We used a machine-learned model to estimate what the named method would give for every value below; these are not calculations or measurements. Some random noise has been added.

Estimated interfacial dopant segregation energy for one Ni atom in an interstitial position at the interface of La on Si(110) (remark: an idealized interface) (ML-r2SCAN): about -1.3 eV.
Our ML-r2SCAN estimate of the interfacial segregation energy for the Nb_i defect at the junction of Ir2Si and Ge(110) (remark: an idealized interface) is -3.1 eV.
As for the W(110)-on-WSi2(110) (molybdenum disilicide structure) interface carrying O at 14.1 atoms per nm² (remark: this method has passed no lab check, and failed one on pairs that react), the work of separation (relaxed separated slabs minus the joined interface, per unit area, with the impurity on its preferred side) with ML-r2SCAN+rVV10 comes out at about 2.0 J/m2.
Using ML-HSE06, we find that the stepwise interstitial binding energy for the defect in Ge made by adding an interstitial Mo atom to a dopant-vacancy complex of composition In4V (remark: all defects neutral) is 1.64 eV.
